Properties predicted by machine learning for real and hypothetical materials (not first-principles results):

ML-r2SCAN+rVV10 run on Bi2Mg3As2O6F6 (P21/c) finished: bulk modulus = 69 GPa
ML-r2SCAN+rVV10 run on SnPbS2 (P21/c) finished: bulk modulus = 33.5 GPa
ML-r²SCAN run on SrBa3O3 (Pmmn) finished: bulk modulus = 36.9 GPa
ML-r²SCAN run on Sn2Zn2CaBa (P-3m1) finished: bulk modulus = 43.0 GPa
ML-r²SCAN run on Sn2LaSrGe2 (P-3m1) finished: bulk modulus = 49.8 GPa
ML-r²SCAN run on Sc2Zr3N4 (R-3m) finished: bulk modulus = 191 GPa
ML-r²SCAN run on WGa2 (I4/mmm) finished: bulk modulus = 175 GPa
ML-r²SCAN run on Cr4Pd3Co2 (P-3m1) finished: bulk modulus = 143 GPa
ML-r2SCAN+rVV10 run on Bi12H24CuN10O8 (P-1) finished: bulk modulus = 26.3 GPa
ML-r²SCAN run on Au6IrBa2Br8F16 (P4/mmm) finished: bulk modulus = 25.7 GPa
ML-r²SCAN run on Rh8Pt6Ir3Ni4Cu3 (P4/mmm) finished: bulk modulus = 255 GPa
ML-r2SCAN+rVV10 run on C9H13V4NdO9 (P-1) finished: bulk modulus = 31.3 GPa
ML-r²SCAN run on Sc8CaGd7O16 (R-3m) finished: bulk modulus = 119 GPa
ML-r²SCAN run on PbBiCu2Se4O (P21/m) finished: bulk modulus = 40.8 GPa
ML-r²SCAN run on InHg4Pd3Au (P6/mmm) finished: bulk modulus = 98 GPa
ML-r²SCAN run on Sn4O9P2 (P-1) finished: bulk modulus = 17.1 GPa